Estimated by a model fitted to DFT

cubic scandium sesquioxide, hafnium–nickel defect pair (Hf_Sc–Ni_Sc) / surrogate HSE06 / binding energy (positive if they attract) (Fermi level at the conduction band's bottom): 0.11 eV